ML estimates

According to ML-r2SCAN+U, a neutral O vacancy in NaNiSbO4 in P4122 has a change of the net moment by a vacancy of -0.002 μB.
At the ML-r2SCAN meta-GGA level, a V_O (q = 0) center in CdIrO3 in Pnma shows a change of the net moment by a vacancy of 0.000 μB.
According to ML-r2SCAN meta-GGA, a V_O (q = 0) center in LaRbO2 in R-3m has a change of the net moment by a vacancy of 0.008 μB.
According to ML-DFT (PBEsol), a V_Ba (q = 0) center in Ba3Au4 in Fmmm has a change of the net moment by a vacancy of -0.002 μB.
According to ML-HSE06 hybrid DFT, a V_O (q = 0) center in scheelite ZrGeO4 has a change of the net moment by a vacancy of 0.004 μB.
According to ML-r2SCAN meta-GGA, a neutral Sc vacancy in ScWSi in Pnma has a change of the net moment by a vacancy of -0.002 μB.
At the ML-r2SCAN meta-GGA level, a V_N (q = 0) center in Ti5Au2N3 in R-3m shows a change of the net moment by a vacancy of 0.005 μB.
At the ML-r2SCAN meta-GGA level, a V_Se (q = 0) center in CaPd2Se3 in P-31m shows a change of the net moment by a vacancy of 0.001 μB.